ML-r²SCAN with HSE06's shift gives amorphous Nb80N14B6 oxide (remark: a learned potential made the glass; this method failed a lab check) a predicted optical band gap (Tauc) of 4.04 eV. ML-r²SCAN with HSE06's shift predicts that amorphous Nb42La33Ti17Si8 oxide (remark: a learned potential made the glass; this method failed a lab check) has a predicted optical band gap (Tauc) of 4.43 eV.